{"compound": "TiSi7Sn8Se24", "space_group": "P-1", "method": "ML-r²SCAN+rVV10", "shear modulus [GPa]": 12.5}
{"compound": "CuGe2Si2O7", "space_group": "P-1", "method": "ML-DFT-HSE06", "predicted band gap [eV]": 3.07}